Rough figures, taken from calculations and perturbed at random

Task: estimate the approximate HSE06 result for B on Be's site next to Li on Be's site in wurtzite BeO (space group P63mc).
Answer: binding energy (positive if they attract) (Fermi level at the valence band's top) 0.24 eV

Q: What does approximate r²SCAN give for migration of the Ga interstitial in AlLaO₃ (space group R3̄c, rhombohedral) (rhombohedral, singly positive)?
A: The migration barrier (in all three dimensions) is 0.65 eV.